orthorhombic LiCd(CO3)(OH) (Pmn21, no. 31) by ML-r²SCAN → electron Frohlich coupling 2.79
monoclinic Mg7N9NbSn2 (P21/m, no. 11) by ML-r²SCAN → electron Frohlich coupling 0.99
tetragonal FrGe4K3Li12O16 (I4/m, no. 87) by ML-r²SCAN → electron Frohlich coupling 3.05
Cs2Ca2(CO3)3 (R3) by ML-r²SCAN → electron Frohlich coupling 4.3
SrSnTiO5 (C2/c) by ML-r²SCAN → electron Frohlich coupling 3.19
rhombohedral CdGaPS (R3m, no. 160) by ML-r2SCAN+rVV10 and r2SCAN → electron Frohlich coupling 0.250
tetragonal barium acetylide (I4/mmm, no. 139) by ML-r²SCAN → electron Frohlich coupling 2.69
rhombohedral MgO6Sc2Zr (R3, no. 146) by ML-r²SCAN → electron Frohlich coupling 5.7
orthorhombic Cs2GeHg (Cmcm, no. 63) by ML-r²SCAN → electron Frohlich coupling 1.40
LiPSe (Pbca) by ML-r²SCAN → electron Frohlich coupling 1.01
tetragonal HfO4Sn (I-4m2, no. 119) by ML-r²SCAN → electron Frohlich coupling 1.54
monoclinic trisodium borate (C2/m, no. 12) by ML-r²SCAN → electron Frohlich coupling 3.03
monoclinic Ca7N9Si2V (P21/m, no. 11) by ML-r²SCAN → electron Frohlich coupling 2.76
monoclinic Ge3PbSe4 (Pm, no. 6) by ML-r²SCAN → electron Frohlich coupling 0.51
orthorhombic Bi6O20Sn2TeTh2 (Immm, no. 71) by ML-r²SCAN → electron Frohlich coupling 2.46
InSiS3 (C2/m) by ML-r2SCAN+rVV10 and r2SCAN → electron Frohlich coupling 1.52
monoclinic MnO14Si4Sn4Zn (C2, no. 5) by ML-r²SCAN → electron Frohlich coupling 3.20
cubic Al2O5Si (Im-3m, no. 229) by ML-r²SCAN → electron Frohlich coupling 1.99
AgCd2AlSe2S2 (P3) by ML-r2SCAN+rVV10 and r2SCAN → electron Frohlich coupling 0.55
hexagonal GaNa3P4Sr3 (P63mc, no. 186) by ML-r²SCAN → electron Frohlich coupling 0.90
rhombohedral Li2O11Ta4 (R-3c, no. 167) by ML-r²SCAN → electron Frohlich coupling 3.33
orthorhombic GeHNaO4Zn (P212121, no. 19) by ML-r²SCAN → electron Frohlich coupling 2.13
triclinic BLa3O3Se3 (P-1, no. 2) by ML-r²SCAN → electron Frohlich coupling 2.16
orthorhombic O2PdRb2 (Immm, no. 71) by ML-r²SCAN → electron Frohlich coupling 4.4